Neural-network predictions for materials that may not exist (not first-principles results)

compound & symmetry & system & method & remark & result \\
\hline
C5H11NO2S & C2/c, monoclinic & - & ML-r²SCAN+rVV10 & - & effective mass of holes 7.6 m₀ \\
amorphous lanthanum titanium oxide (La0.75Ti0.25O1.625) & - & - & ML-DFT-r2SCAN & a learned potential made the glass & formation energy per atom -3.36 eV atom⁻¹ \\
PaO(PO4) & C2/c & - & ML-DFT-r2SCAN & - & estimated energy gap 3.39 eV \\
Y2CoAl3 & P6/mmm, hexagonal & (20-21)-oriented surface & ML-RPBE & - & RPBE ΔE_ads(*N) -1.49 eV \\
KCaP3O9 & Pnma, orthorhombic & (100)-oriented surface, from the bulk band edges & ML-DFT-r2SCAN & - & IP 7.10 eV \\
NiTiTeO6 & P-31c, trigonal & - & ML-r²SCAN+U & - & conduction-band effective mass 1.39 m₀ \\
R-3m NaLuS2(0001) on I4/mmm SrO2(001) & - & - & ML-r²SCAN+rVV10 & this method failed a lab check & work of separation 0.41 J/m² \\
junction between MgS1−xTex (x = 0.6875) and ZnxMg1−xTe (x = 0.3125) grown on Hg0.625Mg0.375Se(110) & - & - & ML-HSE06 + spin-orbit coupling & this method failed a lab check & valence-band offset (MgS0.3125Te0.6875 minus Zn0.3125Mg0.6875Te) -0.41 eV \\
Ti3SnO8 & P2, monoclinic & Cl interstitial defect (Cl_i) & an ML model of the study of a defect (r²SCAN, against HSE06's band edges, with one trapped carrier's self-interaction removed) & further charges may be stable & ΔHf of the defect at EF = E_VBM + Eg/2 in its most favorable growth limit 6.23 eV \\
Cu3Ir3W & Pbca & - & ML-DFT-PBEsol & - & estimated energy gap 0.00 eV \\
Sc6SeO12 & R-3c & Sc on Se's site, in the growth that favours it most & ML-r²SCAN with HSE06 band edges & further charges may be stable & formation energy (EF = Eg/2) 2.02 eV \\
ZrPt3 on H-terminated diamond (111) & - & - & ML-DFT-r2SCAN & - & interfacial energy 0.82 J/m² \\
Zn0.3125Cd0.6875Se/In0.9375Ga0.0625As on InP(110) & - & - & ML-HSE06 + spin-orbit coupling & this method failed a lab check & conduction-band offset (In0.9375Ga0.0625As minus Zn0.3125Cd0.6875Se) -0.25 eV \\
crystalline TiWC2/a-HfSiO4 stack & - & - & ML-DFT-r2SCAN & a learned potential made the glass; this method failed a lab check & effective work function (EWF) 4.43 eV \\
BaHf(PO4)2 & P-3 & (0001) surface & ML-DFT-r2SCAN & - & IP 5.56 eV \\
amorphous As-Si (35 at.% Si, balance As) & - & - & ML-DFT-HSE06 & a learned potential made the glass & estimated Eg excluding tail states 1.91 eV \\